Properties predicted by machine learning for known or invented materials

Q: What does ML-r²SCAN+rVV10 give for CuVTi3Ba5O7 (space group I-43m)?
A: The bulk modulus B is 79 GPa.

Task: estimate the ML-r²SCAN result for RaCuSe2O6 (space group C2/c).
Answer: bulk modulus B 39 GPa

Q: What does ML-r²SCAN give for Al16Sc7Mg4Ca3 (space group P-62m)?
A: The bulk modulus B is 68 GPa.

Q: What does ML-r²SCAN give for CuPd2 (space group Immm)?
A: The bulk modulus B is 177 GPa.

Task: estimate the ML-r²SCAN result for ZrSr5 (space group C2/m).
Answer: bulk modulus B 15 GPa

Q: What does ML-r²SCAN give for Cu3ZnNb7TaO24 (space group P-1)?
A: The bulk modulus B is 159 GPa.

Task: estimate the ML-r²SCAN result for Au3BrCl2 (space group Pmn21).
Answer: bulk modulus B 12 GPa

Task: estimate the ML-r²SCAN+rVV10 result for Ir2BaB2 (space group I4/mmm).
Answer: bulk modulus B 113 GPa